# Values estimated by a neural network for materials that may not exist (not first-principles results)

InTaS$_4$ (R$\bar{3}$m, rhombohedral)
functional: ML-r2SCAN+rVV10
unscreened plasma frequency: 0.49 eV

BiLi$_2$S$_3$ (Fdd2, orthorhombic)
functional: ML-r²SCAN
G: 14.4 GPa

La2ZnIrO6 (P21/c), (011) surface, from the bulk band edges
functional: ML-r²SCAN
E$_{vac}$ − E$_{VBM}$: 3.64 eV

Al$_{0.25}$Ga$_{0.75}$As$_{0.5}$Sb$_{0.5}$/AlAs$_{0.3125}$P$_{0.1875}$Sb$_{0.5}$ heterojunction on GaAs(001)
functional: ML-HSE06 + SOC
remark: this method failed a lab check
conduction band offset of AlAs$_{0.3125}$P$_{0.1875}$Sb$_{0.5}$ with respect to Al$_{0.25}$Ga$_{0.75}$As$_{0.5}$Sb$_{0.5}$: -0.33 eV

HfNF (P2$_1$/c, monoclinic)
functional: ML-r2SCAN and HSE06
electronic dielectric constant: 4.74

Ga$_2$S$_5$ (C2/m, monoclinic)
functional: ML-r2SCAN+rVV10
m$_e$*: 0.42 mₑ

IrS2 (Pa-3)
functional: ML-HSE
estimated band gap E$_g$: 0.00 eV

KBa$_4$YTl$_4$O$_{12}$ (Cmmm, orthorhombic)
functional: ML-HSE
formation energy per atom: -1.80 eV atom⁻¹

RuAsSbTeSe2 (P21), (001) surface
functional: ML-r2SCAN+rVV10
specific surface energy: 0.65 J/m²

WIr on amorphous HfO2
functional: ML-r²SCAN
remark: a learned potential made the glass; this method failed a lab check
effective metal work function: 4.24 eV

ZnSe/SiGe (87.5% Ge) heterojunction on GaAs(001)
functional: ML-HSE06 + SOC
remark: this method failed a lab check
valence band offset of ZnSe with respect to Si$_{0.125}$Ge$_{0.875}$: -1.42 eV

C$_8$H$_7$FO$_3$ (P1, triclinic)
functional: ML-r2SCAN+rVV10
m$_e$*: 5.8 mₑ

Sr$_{0.5}$Ca$_{0.5}$TiO$_3$/KTaO$_3$ heterojunction on BiAlO$_3$(001)
functional: an ML model of a dielectric-dependent hybrid + SOC
remark: this method failed a lab check
conduction band offset of KTaO$_3$ with respect to Sr$_{0.5}$Ca$_{0.5}$TiO$_3$: -0.25 eV

Sr$_2$(HPO$_3$)$_3$·H$_2$O (P2$_1$/c, monoclinic), O self-interstitial
functional: ML-DD-RSH-CAM
remark: further charges may be stable
(−/0) level relative to the valence band maximum: 5.20 eV

Ge3Ir2Pd4O18 (P6/mmm)
functional: ML-r²SCAN
G: 84 GPa

ZnAlSbTe (Pmm2), neutral Zn vacancy, Zn-rich
functional: ML-r2SCAN+rVV10
defect formation energy: 1.67 eV